Surrogate-model predictions for known or invented materials:

ML-r²SCAN+rVV10 with HSE06 band edges gives a rhombohedral NaHoS2(10-14)/cubic TlBr(110) heterostructure (remark: 4f levels left out) a valence band discontinuity ΔE_v (positive if higher in the film) of 0.0 eV.
ML-r²SCAN+rVV10 with HSE06 band edges gives a monoclinic TaON(111)/hexagonal MoS2(0001) heterostructure a valence band discontinuity ΔE_v (positive if higher in the film) of -1.5 eV.
ML-r²SCAN+rVV10 with HSE06 band edges gives a tetragonal Nd2O2Te(103)/tetragonal ZnSiAs2(110) heterostructure (remark: 4f levels left out) a valence band discontinuity ΔE_v (positive if higher in the film) of -0.3 eV.
ML-r²SCAN+rVV10 with HSE06 band edges gives a monoclinic BaTi2O5(10-1)/orthorhombic Ca3VN3(100) heterostructure a valence band discontinuity ΔE_v (positive if higher in the film) of -2.8 eV.
ML-r²SCAN+rVV10 with HSE06 band edges gives a monoclinic Bi2O3(010)/tetragonal AgAlTe2(110) heterostructure a valence band discontinuity ΔE_v (positive if higher in the film) of -1.5 eV.
ML-r²SCAN+rVV10 with HSE06 band edges gives a tetragonal GeO2(101)/rhombohedral Al2O3(01-12) heterostructure a valence band discontinuity ΔE_v (positive if higher in the film) of 0.9 eV.
ML-r²SCAN+rVV10 with HSE06 band edges gives C2/m Sb2AsS2(20-1) on P63/mmc Li3P(10-10) a valence band discontinuity ΔE_v (positive if higher in the film) of 0.2 eV.
ML-r²SCAN+rVV10 with HSE06 band edges predicts that Ima2 Ba2In2O5(100) on I4/mmm Ca4P2O(001) has a valence band discontinuity ΔE_v (positive if higher in the film) of -0.7 eV.
ML-r²SCAN+rVV10 with HSE06 band edges gives a tetragonal SrZnF4(001)/monoclinic AlGa3N4(010) [wurtzite (11-20)] heterostructure a valence band discontinuity ΔE_v (positive if higher in the film) of -3.4 eV.
ML-r²SCAN+rVV10 with HSE06 band edges predicts that an orthorhombic SrZrO3(010)/hexagonal MoTe2(0001) heterostructure has a valence band discontinuity ΔE_v (positive if higher in the film) of -1.5 eV.
ML-r²SCAN+rVV10 with HSE06 band edges predicts that a trigonal Cs2PtC2(10-10)/orthorhombic RuAs2(010) heterostructure has a valence band discontinuity ΔE_v (positive if higher in the film) of 1.0 eV.
ML-r²SCAN+rVV10 with HSE06 band edges predicts that a cubic CaSe(100)/orthorhombic ScAlN2(100) [wurtzite (11-20)] heterostructure has a valence band discontinuity ΔE_v (positive if higher in the film) of 0.2 eV.
ML-r²SCAN+rVV10 with HSE06 band edges gives an orthorhombic GeS(001)/orthorhombic Ag5SbS4(010) heterostructure a valence band discontinuity ΔE_v (positive if higher in the film) of 0.8 eV.
ML-r²SCAN+rVV10 with HSE06 band edges predicts that a trigonal SrMg2N2(0001)/cubic VFeSb(110) heterostructure has a valence band discontinuity ΔE_v (positive if higher in the film) of -0.7 eV.
ML-r²SCAN+rVV10 with HSE06 band edges predicts that a hexagonal ScAl3C3(0001)/orthorhombic BaPdS2(010) heterostructure has a valence band discontinuity ΔE_v (positive if higher in the film) of 1.1 eV.
ML-r²SCAN+rVV10 with HSE06 band edges gives a hexagonal BeO(11-20)/monoclinic LuNbO4(110) heterostructure a valence band discontinuity ΔE_v (positive if higher in the film) of -0.7 eV.